Mg2CdO3 (Cmc21) / ML-r²SCAN (remark: without LO-TO splitting) / highest zone-center phonon frequency 570 cm⁻¹